1. CaIn2O8Si2 (P63/mmc): ML-DFT (r2SCAN) shear modulus G 47.4 GPa